glassy Cu0.38B0.24H0.38 (2.209 g/cm3)
functional: ML-r2SCAN+rVV10
remark: a learned potential made the glass
formation energy: 0.23 eV/atom

Si1−xGex (x = 0.875)/Si1−xGex (x = 0.03125) heterojunction, coherently strained to (110)-oriented Zn0.8125Mg0.1875Se
functional: ML-HSE06 + spin-orbit coupling
remark: this method failed a lab check
hole barrier from the first layer into the second: 0.51 eV